Values estimated by a neural network for real and hypothetical materials (not calculations)

Formula, Method, Result
cubic PbS (100)/monoclinic ScNbO4 (110) interface, ML-r2SCAN+rVV10 with HSE06 band edges, valence band offset ΔEv (positive if lower in ScNbO4) 3.47 eV
P-4m2 InGaSb2(100) [zincblende (110)] on C2/m AlNbO4(001), ML-r2SCAN+rVV10 with HSE06 band edges, valence band offset ΔEv (positive if lower in AlNbO4) 4.12 eV
trigonal SiO2 (10-10)/monoclinic LiTa3O8 (110) interface, ML-r2SCAN+rVV10 with HSE06 band edges, valence band offset ΔEv (positive if lower in LiTa3O8) -0.42 eV
tetragonal ZnSiAs2 (110)/cubic ZnSe (110) interface, ML-r2SCAN+rVV10 with HSE06 band edges, valence band offset ΔEv (positive if lower in ZnSe) 0.94 eV